Surrogate-model predictions

Q: What does surrogate r2SCAN+rVV10 give for a film of cubic NdHg (100) on trigonal Si3N4 (10-10) (remark: this method failed a lab check: work of separation)?
A: The work of separation is 3.21 J m⁻².